Surrogate-model predictions

With ML-predicted HSE06, we obtain for a Si atom occupying a N site paired with Sn replacing a Ga atom in wurtzite GaN (P63mc) a complex binding energy, Si_N(0) + Sn_Ga(+1) → Si_N–Sn_Ga(+1) of 0.31 eV.
Calculations on Be substituting for C directly beside Be occupying one C site in diamond with surrogate HSE06 yield a fixed-charge binding energy for Be_C(0) + Be_C(+1) → Be_C–Be_C(+1) of 4.34 eV.
Calculations on a complex of Cu at a Hf site and a V_Hf vacancy in monoclinic HfO2 with ML-HSE06 yield a pair binding energy at total charge -5 of 0.38 eV.
Calculations on one Na atom in an interstitial position next to Sr at a site normally held by Al in theta-Al2O3 with surrogate HSE06 yield a binding energy of the complex formed via Sr_Al(0) + Na_i(+1) → Sr_Al–Na_i(+1) of 0.41 eV.